Surrogate-model predictions

Within estimated r²SCAN+rVV10, P-6m2 InSe(0001) on Pbam Pb3O4(100) is found to have a work of separation of 0.25 J/m². Within estimated r²SCAN+rVV10, TaMoN(001) on an Ir3Si4(100) substrate is found to have a work of separation of 2.07 J/m². Cmcm V2B3(010) on P6/mmm YGa2(10-11) was studied in estimated r²SCAN+rVV10, where its work of separation equals 3.14 J/m². LiO(0001) on a ZrS2(0001) substrate was studied in estimated r²SCAN+rVV10, where its work of separation equals 0.55 J/m². I4/m Nb5Te4(110) on P4/mmm FePd(001) was studied in estimated r²SCAN+rVV10, where its work of separation equals 2.16 J/m². Pm-3m HfIr3(111) on P4/nmm PrOCl(001) was studied in estimated r²SCAN+rVV10 (remark: this method failed a lab check: work of separation), where its work of separation equals 0.79 J/m². Within estimated r²SCAN+rVV10, the interface between Nb(110) and MoC(10−10) (remark: this method has passed no lab check, and failed one on pairs that react) is found to have a work of separation of 5.99 J/m². KYS2(0001) on a K2O(111) substrate was studied in estimated r²SCAN+rVV10, where its work of separation equals 0.79 J/m². Within estimated r²SCAN+rVV10, Na(110) on TiSi2(010) (C49 structure) (remark: this method has passed no lab check, and failed one on pairs that react) is found to have a work of separation of 1.21 J/m². Nb2Se(001) on an YPtSb(110) substrate was studied in estimated r²SCAN+rVV10 (remark: this method failed a lab check: work of separation), where its work of separation equals 1.29 J/m². Within estimated r²SCAN+rVV10, the interface between Pd(111) and PdSi(011) (remark: this method has passed no lab check, and failed one on pairs that react) is found to have a work of separation of 3.79 J/m². AlN(11-20) on a K3AuO(100) substrate was studied in estimated r²SCAN+rVV10, where its work of separation equals 0.82 J/m². Within estimated r²SCAN+rVV10, R-3m Bi(01-12) on Fm-3m Rh2P(110) is found to have a work of separation of 1.94 J/m². CoGa(111) on a hexagonal MoTe2(0001) substrate was studied in estimated r²SCAN+rVV10 (remark: this method failed a lab check: work of separation), where its work of separation equals 1.19 J/m². WSi2(101) on a MgPdF6(0001) substrate was studied in estimated r²SCAN+rVV10 (remark: this method failed a lab check: work of separation), where its work of separation equals 4.4 J/m². Pm-3m HoRh(111) on I4/m Nb4N5(100) was studied in estimated r²SCAN+rVV10, where its work of separation equals 3.1 J/m². RbErO2(10-14) on a BaZrO3(110) substrate was studied in estimated r²SCAN+rVV10, where its work of separation equals 1.03 J/m². Within estimated r²SCAN+rVV10, V3Si(111) on a Ca3SiO(110) substrate (remark: this method failed a lab check: work of separation) is found to have a work of separation of 1.88 J/m². Lu(0001) on a KBrO3(11-20) substrate was studied in estimated r²SCAN+rVV10 (remark: this method failed a lab check: work of separation), where its work of separation equals 8.55 J/m². Within estimated r²SCAN+rVV10, InNbO4(010) on a Ge4As2Te7(0001) substrate is found to have a work of separation of 0.43 J/m². TiAl3(001) on a Zr3Si(100) substrate was studied in estimated r²SCAN+rVV10, where its work of separation equals 3.3 J/m². Within estimated r²SCAN+rVV10, β-MoTe2(001) on a BaAg5(11-21) substrate is found to have a work of separation of 0.88 J/m². Fm-3m TbAs(100) on P4/mmm CuAu(110) was studied in estimated r²SCAN+rVV10, where its work of separation equals 1.74 J/m². Within estimated r²SCAN+rVV10, the interface between Ce(111) and Ni2B(112) (remark: this method has passed no lab check, and failed one on pairs that react) is found to have a work of separation of 3.83 J/m². Within estimated r²SCAN+rVV10, TbMg(110) on a Fe(110) substrate is found to have a work of separation of 3.05 J/m². Within estimated r²SCAN+rVV10, Pm-3m ScPd3(110) on Fm-3m HoTe(100) is found to have a work of separation of 2.37 J/m². BaMoO3(100) on a Nb5B6(010) substrate was studied in estimated r²SCAN+rVV10, where its work of separation equals 3.52 J/m². Within estimated r²SCAN+rVV10, NiB(111) on a NaBr(100) substrate (remark: this method failed a lab check: work of separation) is found to have a work of separation of 0.37 J/m². Within estimated r²SCAN+rVV10, Sn(100) on a K(111) substrate is found to have a work of separation of 0.74 J/m². Within estimated r²SCAN+rVV10, PtP2(100) on a BaZrO3(100) substrate is found to have a work of separation of 1.23 J/m². Within estimated r²SCAN+rVV10, Pd7Se2(001) on an Al(110) substrate is found to have a work of separation of 3.8 J/m². A15 W(100) on a ZrB2(11-20) substrate was studied in estimated r²SCAN+rVV10, where its work of separation equals 5.12 J/m².